Learned estimates of DFT results for real and hypothetical materials (not simulated directly).

Zn4PtGa [P4/mcc]
functional: ML-r2SCAN
lowest plasmon energy ħω_pl: 13.5 eV

Sr3MoO7 [Pnma]
functional: ML-r2SCAN+U
electron DOS effective mass: 4.7 mₑ

Y2Pd3CoGa4 [P-4m2]
functional: ML-r2SCAN
single-crystal elastic constant C11: 134 GPa

PtTa2(010) [Pnnm] on a Pd7Se2(001) [P2_1/c] substrate
functional: ML-r2SCAN+rVV10
interfacial contact potential: -0.25 eV